* a-Se-In-Ge (15 at.% In and 14 at.% Ge, balance Se): ML-r2SCAN+rVV10 (remark: a learned potential made the glass) Young's modulus (Y) 19.7 GPa
* strontium oxide (SrO) (Fm-3m, cubic), (110) slab: ML-r2SCAN+rVV10 ionization energy 3.64 eV